Task: estimate the ML-r2SCAN result for the (001) face of Cu4Pd (No. 12).
Answer: surface energy γ 1.66 J m-2

Task: estimate the ML-r2SCAN result for Sc3Ni3Ru2Pt3Au2 (No. 99).
Answer: estimated band gap Eg 0.00 eV

Q: What does ML-r2SCAN+rVV10 give for Ag14Mg2Te9 (No. 2)?
A: The electron effective mass m* is 0.115 m0.

Task: estimate the ML-HSE06 result for the (010) face of Ba5Ga6O14 (No. 14) (from the bulk band edges).
Answer: VBM depth below vacuum 5.71 eV

Task: estimate the ML-r2SCAN+rVV10 result for the (10-14) face of IrSF (No. 166) (from the bulk band edges).
Answer: VBM depth below vacuum 5.93 eV

Task: estimate the ML-RPBE result for the (120) face of W3CuAl4 (No. 1).
Answer: nitrogen adsorption energy calculated with the RPBE functional -1.26 eV

Q: What does ML-r2SCAN give for NiIr3Au4 (I4/mmm)?
A: The unscreened plasma frequency is 4.53 eV.

Q: What does ML-r2SCAN give for Zr2CdC (No. 166)?
A: The unscreened plasma frequency is 3.89 eV.